Task: estimate the ML-r²SCAN+rVV10 result for R-3m Sb(0001) on R-3c Ni3C(01-12) (remark: this method failed a lab check).
Answer: work of separation 2.52 J/m²